Rough figures, taken from calculations and perturbed at random.

Property: binding energy for (Si_B-Hᵢ)× formed from Si_B• + Hᵢ′ (positive = bound); system: a H interstitial neighboring Si on the B site in cubic boron arsenide; approximate hybrid DFT (HSE06) value: 1.3 eV.
With the approximate DFT (r2SCAN) functional, the binding energy for (Fe_Ga-Li_Ga)• formed from Fe_Ga× + Li_Ga• (positive = bound) for Fe on Ga's site next to Li on Ga's site in beta-Ga2O3 (C2/m) works out to about 1.58 eV.
The approximate hybrid DFT (HSE06) number for the binding energy for (Se_Si-Sn_Si)× formed from Se_Si× + Sn_Si× (positive = bound) of a substitutional Sn atom neighboring a substitutional Se atom in diamond cubic silicon (Fd3̄m) is about 0.20 eV.
Q: What is the approximate hybrid DFT (HSE06) binding energy for (Al_Si-Al_Si)′ formed from Al_Si′ + Al_Si× (positive = bound) for Al on the Si site neighboring Al on the Si site in beta-silicon carbide (remark: Al_Si(0) may not be converged)? A: 0.21 eV.
Result for the As vacancy neighboring Te on the As site in zincblende gallium arsenide (F4̄3m) (remark: Te_As–v_As can rearrange into a lower defect; v_As can rearrange into a lower defect), approximate DFT (r2SCAN) level, binding energy for (Te_As-V_As)•• formed from Te_As• + V_As• (positive = bound): about 0.29 eV.
With exchange and correlation described by approximate DFT (r2SCAN), the binding energy for (N_C-O_C)• formed from N_C• + O_C× (positive = bound) for O on the C site neighboring N on the C site in β-silicon carbide is -0.5 eV.
Evaluating the binding energy for Fermi level at the valence band maximum (positive = bound) for Fe on the Ga site neighboring C on the N site in wurtzite gallium nitride (P6₃mc) (remark: C_N–Fe_Ga(+3) has rearranged away from the named sites; the host may rearrange around C_N(+3)) with approximate hybrid DFT (HSE06) gives about 1.6 eV.
This section concerns a vacancy of Hf next to interstitial H in HfO2 (Pca21) (remark: the host may rearrange around v_Hf–H_i(+1); v_Hf(0) can rearrange into a lower defect; the host may rearrange around v_Hf(0); v_Hf can rearrange into a lower defect), whose binding energy for (V_Hf-Hᵢ)• formed from V_Hf× + Hᵢ• (positive = bound) in approximate PBE0 is 1.2 eV.
Based on approximate DFT (r2SCAN), the binding energy for (V_O-V_O)′′ formed from V_O′′ + V_O× (positive = bound) for the O vacancy neighboring the O vacancy in zircon-type hafnium silicate is estimated at 0.52 eV.
Method: approximate hybrid DFT (HSE06); property: binding energy for Fermi level at the conduction band minimum (positive = bound); structure: Ti on the Si site neighboring Ge on the Si site in beta-silicon nitride (remark: Ge_Si–Ti_Si(-3) has rearranged away from the named sites; some electrons of Ge_Si–Ti_Si(-3) may be the host's own); value: about -0.92 eV.
At the approximate hybrid DFT (HSE06) level, the binding energy for (N_C-Si_C)• formed from N_C• + Si_C× (positive = bound) for a substitutional Si atom neighboring a substitutional N atom in C (carbon) (Fd3̄m) is about 1.4 eV.
Applied to the Al vacancy neighboring Zr on the Al site in w-aluminum nitride (remark: v_Al can rearrange into a lower defect), approximate DFT (r2SCAN) gives the binding energy for (Zr_Al-V_Al)′′ formed from Zr_Al• + V_Al′′′ (positive = bound) as about 2.39 eV.
This section concerns the Ga vacancy neighboring In on the Ga site in zincblende gallium arsenide (F4̄3m) (remark: In_Ga–v_Ga can rearrange into a lower defect; v_Ga can rearrange into a lower defect), whose binding energy for Fermi level at the valence band maximum (positive = bound) in approximate hybrid DFT (HSE06) is 0.01 eV.
The binding energy for Fermi level at the conduction band minimum (positive = bound) for S on the N site neighboring Cd on the Ga site in hexagonal gallium nitride, according to approximate hybrid DFT (HSE06), is about 0.77 eV.
Q: What is the approximate PBE0 binding energy for (Al_Zr-Ti_Hf)• formed from Al_Zr× + Ti_Hf• (positive = bound) for Ti on the Hf site neighboring Al on the Zr site in ordered Hf₀.₅Zr₀.₅O₂ (Pc, chemically ordered alloy) (remark: the host may rearrange around Al_Zr–Ti_Hf(+1))? A: about 0.0 eV.
According to approximate PBE0, the binding energy for (C_N-O_N)• formed from C_N× + O_N• (positive = bound) for C on N's site next to O on N's site in Si2N2O (Cmc21) equals 0.24 eV.
In this work, the binding energy for Fermi level in the middle of the gap (positive = bound) for S on the As site neighboring S on the As site in CuAu-I ordered In₀.₅Ga₀.₅As (P4̄m2, chemically ordered alloy) at the approximate hybrid DFT (HSE06) level is -0.15 eV.
With exchange and correlation described by approximate hybrid DFT (HSE06), the binding energy for (N_O-N_O)′′ formed from N_O′ + N_O′ (positive = bound) for N on the O site neighboring N on the O site in polar orthorhombic hafnium oxide (Pca2₁) is 0.40 eV.
